formula & method & remark & valence offset (film less substrate) [eV] \\
\hline
I4/mmm Rb2HgO2(001) on P63mc CdSe(10-10) & ML-r2SCAN+rVV10 with HSE06 band edges & - & 0.77 \\
P42/nmc HfO2(101) on F-43m ZnSe(110) & ML-r2SCAN+rVV10 with HSE06 band edges & - & -2.58 \\
P63/mmc Sc2O2S(0001) on P-4m2 AlGaAs2(112) [zincblende (110)] & ML-r2SCAN+rVV10 with HSE06 band edges & - & -1.66 \\
rock-salt NaI(100)/trigonal Pr2O2Se(0001) heterointerface & ML-r2SCAN+rVV10 with HSE06 band edges & 4f levels left out & -1.05 \\